Learned estimates of DFT results for possibly hypothetical materials.

Calculations on SnZn3Ga3 (R-3m) with ML-DFT-r2SCAN yield an unscreened plasma frequency of 7.89 eV.
Calculations on ZrSc2Mn3Si2Ni2 (P-3m1) with ML-DFT-r2SCAN yield an unscreened plasma frequency of 1.98 eV.